Estimates from a network trained on simulations for materials that may not exist.

A neutral N vacancy in La6Pd2N [P21/c] (N-rich) was studied in ML-DFT-r2SCAN, where its defect formation energy equals 3.3 eV.
As in dilute solid solution in Bi [#166] was studied in ML-r²SCAN+rVV10, where its heat of solution from its element equals 0.3 eV.
Within ML-r²SCAN+rVV10 with HSE06 band edges, the platinum disulfide (0001)/indium niobate (010) heterojunction is found to have a valence offset (film less substrate) of 1.7 eV.
Within ML-DFT-r2SCAN, La$_8$Zn$_4$Si$_{16}$Ni$_9$Pd$_3$ [#115] is found to have a plasma frequency of 3.8 eV.